{"formula": "Bi2Th3N2", "sg": "C2/m", "case": "(40-1) slab", "xc": "ML-r2SCAN meta-GGA", "surface energy [J/m²]": 0.78}
{"formula": "stannite GaZn2CuS4", "case": "substitutional Al impurity at the Zn site (AlZn)", "xc": "ML-HSE06 hybrid DFT", "remark": "further charges may be stable", "(1+/0) donor level above the valence band [eV]": 2.61}
{"formula": "Cr4N", "sg": "I4_1md", "case": "(110) slab", "xc": "an ML model of the study of adsorption in HSE06 (starting from r²SCAN+rVV10's structures)", "ΔE_ads(CO) at the HSE06 level [eV]": -2.26}
{"formula": "Cd2Ba2As3", "sg": "C2/m", "xc": "ML-HSE06 with spin-orbit coupling where it matters, averaged at 300 K, over all directions", "⟨m_h*⟩ (HSE06) [mₑ]": 0.38}
{"formula": "Mo4TaC", "sg": "P4/nmm", "case": "(201) slab", "xc": "ML-r2SCAN meta-GGA", "E_vac − E_F [eV]": 4.24}
{"formula": "PdSi on BeTe(110)", "xc": "ML-r2SCAN meta-GGA", "interfacial energy γ [J/m²]": 0.98}
{"formula": "a-Bi0.56W0.44O2.16", "xc": "ML-r²SCAN with HSE06's shift", "remark": "a learned potential made the glass; this method failed a lab check", "estimated Tauc-plot optical bandgap [eV]": 3.71}
{"formula": "monoclinic Nb2O5(100) with a cubic Xe(111) overlayer", "xc": "ML-r²SCAN+rVV10 with HSE06 band edges", "barrier height for holes going from Xe to Nb2O5 [eV]": 0.66}